A fitted model's guesses for materials that may not exist (not calculations)

With ML-r2SCAN meta-GGA, we obtain for LiKO [Pnma] a centroid of the phonon DOS of 300 cm^-1.

Calculations on abhurite (Sn21O20H14Cl16) with ML-r2SCAN meta-GGA yield a centroid of the phonon DOS of 468 cm^-1.

Calculations on Mn4Cu3SrO12 [Im-3] with ML-r2SCAN+U yield a centroid of the phonon DOS of 377 cm^-1.

With ML-r2SCAN+U, we obtain for Mn2Ti2Zr2Ba3O12 [I-42m] a centroid of the phonon DOS of 301 cm^-1.

Calculations on OsZnLi2O6 [Cm] with ML-r2SCAN+rVV10 yield a centroid of the phonon DOS of 379 cm^-1.

With ML-r2SCAN+U, we obtain for Mo3Ni2O8 [P63mc] a centroid of the phonon DOS of 395 cm^-1.

Calculations on Ag5Au4Ti [P4/mmm] with ML-r2SCAN meta-GGA yield a centroid of the phonon DOS of 106 cm^-1.

With ML-r2SCAN meta-GGA, we obtain for Ni2Sr [Fd-3m] a centroid of the phonon DOS of 139 cm^-1.

With ML-r2SCAN meta-GGA, we obtain for Ga2Mg4SrP2N9 [P21] a centroid of the phonon DOS of 451 cm^-1.

With ML-r2SCAN meta-GGA, we obtain for Sr3Sc2S6O18 [R-3c] a centroid of the phonon DOS of 420 cm^-1.

With ML-r2SCAN+rVV10, we obtain for NaScMgTe3 [P21/m] a centroid of the phonon DOS of 133 cm^-1.

Calculations on In3Al6La2Sr4 [P-3] with ML-r2SCAN meta-GGA yield a centroid of the phonon DOS of 136 cm^-1.

With ML-r2SCAN+U, we obtain for WPtTiO6 [C2/c] a centroid of the phonon DOS of 382 cm^-1.

Calculations on SrCuO2 [Pmmn] with ML-r2SCAN meta-GGA yield a centroid of the phonon DOS of 273 cm^-1.

Calculations on Fe2Ga6YH2F26 [Pmn21] with ML-r2SCAN+U yield a centroid of the phonon DOS of 362 cm^-1.

With ML-r2SCAN+rVV10, we obtain for NbV2P4Se15 [C2/m] a centroid of the phonon DOS of 192 cm^-1.